Values estimated by a neural network for materials that may not exist.

Formula; Space group; Method; Shear modulus [GPa]
AlLiN8Si3W2; R3; ML-DFT-r2SCAN; 82
GeP2SeY4; P2/m; ML-DFT-r2SCAN; 55